Machine-learning estimates, not calculations

compound, method, remark, work of separation [J/m²]
trigonal Sb2Te(0001)/cubic ScAs(100), ML-estimated r²SCAN+rVV10, -, 0.6
I4/mmm HfH2(101) on P63/mmc Ti2AlN(0001), ML-estimated r²SCAN+rVV10, -, 3.4
cubic Ir(100)/cubic MgAl2O4(100), ML-estimated r²SCAN+rVV10, this method failed a lab check: work of separation, 1.9
body-centered cubic V(100)/tetragonal Mo5Si3(100), ML-estimated r²SCAN+rVV10, -, 4.9
orthorhombic BaAg2(121)/trigonal SnS2(0001), ML-estimated r²SCAN+rVV10, this method failed a lab check: work of separation, 1
Fe2P-type Pd2Si(10-10)/trigonal SnS2(0001), ML-estimated r²SCAN+rVV10, this method failed a lab check: work of separation, 1
Fm-3m CaS(100) on P3221 SiO2(10-10), ML-estimated r²SCAN+rVV10, -, 1.4
tetragonal RbN3(100)/t-HfO2(101), ML-estimated r²SCAN+rVV10, -, 0.8
rhombohedral Y2C(0001)/body-centered cubic Li(111), ML-estimated r²SCAN+rVV10, -, 1.2
γ-Ni(110)/body-centered cubic Nb(110), ML-estimated r²SCAN+rVV10, -, 4.6
Rh(001) on Ta-terminated Ta2AlC(0001), ML-estimated r²SCAN+rVV10, "this method has passed no lab check, and failed one on pairs that react", 6.7
Li(110) on N-ended Ti3AlN(001) (antiperovskite structure), ML-estimated r²SCAN+rVV10, "this method has passed no lab check, and failed one on pairs that react", 1.6
body-centered cubic Ta(110)/α-NaFeO2-type KBiS2(11-20), ML-estimated r²SCAN+rVV10, this method failed a lab check: work of separation, 2.5
delafossite PtCoO2(0001)/monoclinic CoGe(100), ML-estimated r²SCAN+rVV10, -, 4.8
cubic Fe(110)/delafossite PtCoO2(01-12), ML-estimated r²SCAN+rVV10, -, 3.5
Cmc21 Bi2GeO5(100) on P-4m2 Si3Ge(112) [diamond structure (110)], ML-estimated r²SCAN+rVV10, -, 2.2
face-centered cubic Pb(110)/tetragonal Sn(100), ML-estimated r²SCAN+rVV10, -, 0.8
trigonal Sc2C(0001)/CrB-type NiB(010), ML-estimated r²SCAN+rVV10, -, 3.7
trigonal SiTe2(0001)/ζ-Fe2N-type V2C(010), ML-estimated r²SCAN+rVV10, -, 2.6
Imm2 SrSi6N8(010) on Pnma Ca2Si(001), ML-estimated r²SCAN+rVV10, -, 1.9
tetragonal TiAlN2(001) [rock salt (100)]/orthorhombic ScSi(010), ML-estimated r²SCAN+rVV10, -, 1.7
cubic Ir(110)/orthorhombic ZrGe2(001), ML-estimated r²SCAN+rVV10, -, 4.4
cubic Nb3Sn(110)/orthorhombic Rh2O3(001), ML-estimated r²SCAN+rVV10, this method failed a lab check: work of separation, 5.8
orthorhombic ScSi(010)/tetragonal Ba2HfS4(110), ML-estimated r²SCAN+rVV10, this method failed a lab check: work of separation, 1.1
P42/mnm CrO2(101) on Fm-3m MgO(100), ML-estimated r²SCAN+rVV10, this method failed a lab check: work of separation, 1.1
TiAl(101) on Co-terminated CoSi(111), ML-estimated r²SCAN+rVV10, "this method has passed no lab check, and failed one on pairs that react", 3.5
hexagonal Ti(0001)/hexagonal ZnS(10-10), ML-estimated r²SCAN+rVV10, this method failed a lab check: work of separation, 2.3
rhombohedral InF3(01-12)/monoclinic Ga2O3(100), ML-estimated r²SCAN+rVV10, -, 0.6
Fd-3m Si(110) on P21/c Ca3WO6(001), ML-estimated r²SCAN+rVV10, -, 1.6
tetragonal Cu2ZnGeSe4(001)/stannite-type Ag2ZnSnS4(001), ML-estimated r²SCAN+rVV10, -, 1.1
P-6m2 LiPd(10-10) on Pm-3m RuAl(100), ML-estimated r²SCAN+rVV10, -, 3.5
cubic LaNi2(100)/NaCl-type NaI(100), ML-estimated r²SCAN+rVV10, this method failed a lab check: work of separation, 0.5